Estimates for ideal, clean interfaces

Q: What does ML-predicted r²SCAN+rVV10 give for sodium chloride (110) covered by Nb2AlC(10-10) (remark: this method failed a lab check: work of separation)?
A: The work of separation W_sep is 0.49 J/m2.

Q: What does ML-predicted r²SCAN+rVV10 give for ZrNi3(10-10) covered by cobalt distannide (110)?
A: The work of separation W_sep is 3.33 J/m2.

Task: estimate the ML-predicted r²SCAN+rVV10 result for zinc diselenide (100) covered by tungsten monoboride (112) (remark: this method failed a lab check: work of separation).
Answer: work of separation W_sep 2.1 J/m2

Task: estimate the ML-predicted r²SCAN+rVV10 result for strontium orthotitanate (001) covered by Hf5Te4(110) (remark: this method failed a lab check: work of separation).
Answer: work of separation W_sep 1.06 J/m2

Task: estimate the ML-predicted r²SCAN+rVV10 result for yttrium antimonide (100) covered by niobium monoboride (001).
Answer: work of separation W_sep 2.42 J/m2

Task: estimate the ML-predicted r²SCAN+rVV10 result for lithium(111) covered by β-Co(110).
Answer: work of separation W_sep 2.48 J/m2

Task: estimate the ML-predicted r²SCAN+rVV10 result for NiSi3P4(102) covered by TmAu(110) (remark: this method failed a lab check: work of separation).
Answer: work of separation W_sep 2.34 J/m2

Q: What does ML-predicted r²SCAN+rVV10 give for nickel carbide (10-14) covered by body-centered cubic tungsten(110)?
A: The work of separation W_sep is 5.02 J/m2.